These notes report only estimates from a machine-learned model of what the named methods would give, not calculations or measurements. Some random noise has been added.

What does estimated r2SCAN give for the interfacial work of separation of the CuAu(101)/V2C(110) (ζ-Fe2N structure) junction incorporating 2/3 ML of N (remark: not checked against measurements)? about 0.9 J/m2.
This section concerns IrGe on SiGe(110) with interstitial Hf at the interface (remark: an idealized interface), whose segregation energy (minimum dopant energy over interface sites minus its energy within the semiconductor) in estimated r2SCAN is -3.2 eV.
For a substitutional Mo atom and Ga occupying one Ge site on neighbouring sites in Ge (Fd-3m), estimated HSE06 gives the neutral-state binding energy as -0.1 eV.
The estimated r2SCAN+rVV10 prediction for the work of separation (relaxed, with the impurity staying on whichever surface gives the lower energy) of the Sn(100)/B-ended ScB2(11-21) (aluminium diboride structure) boundary decorated with an amount of O equivalent to 3/4 ML (remark: this method has passed no lab check, and failed one on pairs that react) is about 0.86 J/m2.
Evaluating the defect-defect binding energy for an extra F atom between lattice sites as a nearest neighbour of an interstitial Mn atom in SiGe (F-43m) (remark: all defects neutral) with estimated HSE06 gives 0.3 eV.
System: the first-neighbour pair formed by Sb substituting for Te and the F_Te substitutional defect in zinc-blende CdTe; functional: estimated HSE06; neutral binding energy (referenced to the two isolated neutral defects, positive if pairing is favoured): 1.66 eV.
Estimated HSE06 predicts the binding energy (cost of moving the two defects far apart, all species neutral) for a complex of a single Zr atom replacing Ge and the Ag_Ge substitutional defect at nearest-neighbour separation in SiGe, ordered as zinc blende (the real alloy is random) to be 0.5 eV.
Within estimated r2SCAN, the relaxed work of separation (cost per unit area of detaching the film, with the impurity on the more favourable face) for TiSi(001) (FeB structure) coated with K(110), with 12.0 atoms of H per square nanometre at the boundary (remark: not checked against measurements) comes to about 1.0 J/m2.
The estimated r2SCAN+rVV10 value of the interfacial work of separation (both surfaces relaxed, impurity retained by the one that binds it more strongly) for AlF3(01-12) (rhombohedral trifluoride structure) covered first with Ti at 3.1 atoms per nm² and then with Sn(100) (remark: this method failed a lab check: a work of adhesion's change between two substrates) is about 0.7 J/m².
Turning to the Hf interstitial at the boundary between Si(001) and a film of Na (remark: an idealized interface), the estimated r2SCAN interface segregation energy amounts to -1.64 eV.
Estimated r2SCAN puts the relaxed work of adhesion for Sc(0001)/Ta-ended CuAl2-type Ta2B(001) with B at an areal density of 9.0 nm^-2 between film and substrate (remark: not checked against measurements) at 4.4 J/m².
The estimated r2SCAN result for the dopant segregation energy of an interstitial Co atom at the junction of Hf3Si2 and Si(111) (remark: an idealized interface) is -2.7 eV.
Note that the estimated HSE06 pairing energy (isolated neutral defects minus neutral pair, positive if bound) for the nearest-neighbour pair of Sb occupying one N site and Bi on the Al sublattice in wurtzite AlN is 1.0 eV.
System: a single As atom replacing O directly beside the Hf_i defect in α-Al2O3; functional: estimated HSE06; pair dissociation energy (energy needed to split the neutral pair into isolated neutral defects): 6.46 eV.
In the case of the first-neighbour pair formed by Pd at a site normally held by Ge and one Cd atom in place of a host Ge atom in SiGe, ordered as zinc blende (the real alloy is random) (remark: all defects neutral), the defect-pair binding energy from estimated HSE06 is 0.82 eV.
